Crystal	Symmetry	System	Method	Remark	Result
cubic HfNiGe	F-43m	for T = 300 K	ML-r²SCAN	-	τ_median of heat-conducting phonons 26.0 ps
orthorhombic Sr2CuIn	Amm2	-	ML-r²SCAN	-	total DOS at the Fermi energy 0.75 per eV per atom
Pnnm CuSe2 (001)/Fm-3m TiC (100) interface	-	-	ML-r2SCAN+rVV10	-	work function of CuSe2 minus that of TiC 0.51 eV
orthorhombic Ni2O(AsO4)	Pnnm	-	ML-r2SCAN+U	-	volumetric mass density 5.08 g/cm³
sodalite-type Mg4P6N12S	-	S self-interstitial	ML-HSE06	further charges may be stable	(0/+) donor level below the conduction band 5.47 eV
monoclinic KLi3Cu(C2O4)3	C2/c	-	ML-r2SCAN+U shifted to the HSE06 gap	-	Abbe coefficient 43.9
monoclinic InSb3(AsO4)6	Pc	-	ML-r²SCAN	-	estimated minimum direct band gap 2.85 eV
Sr3Cu3Bi2Sb3Pb	P21/m	-	ML-r2SCAN+rVV10	-	shear-wave speed c_s 1.88 km/s